{"formula": "Fm-3m PbSe(111) on Fm-3m MnSe(100)", "xc": "ML-r2SCAN+rVV10", "remark": "this method failed a lab check", "interfacial work of separation [J m-2]": 0.36}
{"formula": "monoclinic Ir4Si5(001) deposited on rhombohedral LiTaO3(11-20)", "xc": "ML-r2SCAN+rVV10", "remark": "this method failed a lab check", "interfacial work of separation [J m-2]": 1.93}
{"formula": "MgSi3BP4", "sg": "Pbcm", "xc": "ML-HSE06 hybrid DFT", "estimated energy gap [eV]": 1.44}
{"formula": "Pnnm NiSb2(010) on Pna21 CdP2(100), fit 2", "xc": "ML-r2SCAN+rVV10 with HSE06 band edges", "remark": "this method failed a lab check", "n-type SBH [eV]": 1.22}
{"formula": "CaGa2Se2S2", "sg": "C2", "xc": "ML-r2SCAN+rVV10", "estimated energy gap [eV]": 2.79}
{"formula": "Cu6Ge4Si6C12Te", "sg": "I-43m", "case": "temperature: 300", "xc": "ML-r2SCAN meta-GGA", "average LTC at 300 K excluding isotope scattering, from r2SCAN Boltzmann transport calculations [W/m-K]": 5.8}
{"formula": "Ni(001) on a KTaO3(110) substrate", "xc": "ML-r2SCAN+rVV10 with HSE06 band edges", "n-type SBH [eV]": -0.17}
{"formula": "interface of In0.75Ga0.25As with CdS, coherently strained to (001)-oriented GaAs", "xc": "ML-HSE06 + spin-orbit coupling", "remark": "this method failed a lab check", "VBM of In0.75Ga0.25As relative to CdS [eV]": 1.55}
{"formula": "Ba6Ca2Mg", "sg": "C2/m", "case": "neutral Mg vacancy, Mg-rich", "xc": "ML-r2SCAN meta-GGA", "formation enthalpy [eV]": 0.36}
{"formula": "silver zinc indium oxide (AgZnInO3)", "sg": "Cm", "case": "for T = 300 K", "xc": "ML-r2SCAN meta-GGA", "isotopically pure lattice thermal conductivity [W/m-K]": 5.3}
{"formula": "Li2BeSiS4", "sg": "Pmn2_1", "xc": "ML-r2SCAN+rVV10", "estimated energy gap [eV]": 3.64}
{"formula": "Ca4VZn2Bi4Sb4Rh", "sg": "Cm", "case": "Va_Ca^{×}, Ca-rich limit", "xc": "ML-r2SCAN+rVV10", "formation enthalpy [eV]": 3.30}